# A fitted model's guesses for real and hypothetical materials (not simulated directly)

Crystal	Symmetry	Theory	Bulk modulus K [GPa]
iridium monophosphide (IrP)	No. 62	ML-r²SCAN	226